Estimated by a model fitted to DFT

formula; space group; case; theory; remark; result
wurtzite aluminium nitride; P6_3mc; complex formed by vanadium at an interstitial site and a phosphorus substitutional on aluminum; estimated HSE06; shallow levels aren't counted; (−2/−1) CTL below the CBM 0.44 eV
hafnon (HfSiO4); -; nearest-neighbor pair of a K atom at an interstitial site and an Y_Hf substitution; surrogate HSE06; shallow levels aren't counted; distance of the +1/0 level below the conduction band 7.18 eV
wurtzite GaN; P63mc; complex of substitutional Sn on the Ga sublattice and a K atom at an interstitial site; estimated HSE06; shallow levels aren't counted; distance of the +2/0 level below the conduction band 0.11 eV
CuAu-I ordered InGaAs2; P-4m2; Nb on the In sublattice directly beside Cl substituting for As, an ordered alloy; ML-estimated HSE06; shallow levels aren't counted; charge transition level (+2/0) below the conduction band minimum 0.09 eV
zircon, ZrSiO4; -; copper replacing a zirconium atom beside substitutional cadmium on the zirconium sublattice; ML-estimated HSE06; shallow levels aren't counted; transition level below conduction band (+1/0) 6.18 eV
rutile GeO2; P42/mnm; Si substituting for O beside Al on the Ge site; ML-HSE06; shallow levels aren't counted; distance of the +5/+3 level below the conduction band 2.3 eV
sphalerite ZnTe; -; sodium atom occupying a zinc site paired with a vacant zinc site; estimated HSE06; shallow levels aren't counted; energy of the 0/-1 transition below the conduction band bottom 2.18 eV
bixbyite In2O3; Ia-3; substitutional S on the O sublattice paired with interstitial F; ML-HSE06; shallow levels aren't counted; transition level below conduction band (+1/-1) 0.53 eV